Estimated by a model fitted to DFT

- orthorhombic BaTiO3(010) covered by monoclinic Ga2Se3(010): estimated r2SCAN+rVV10 work per unit area to separate the interface into two free surfaces 1 J/m²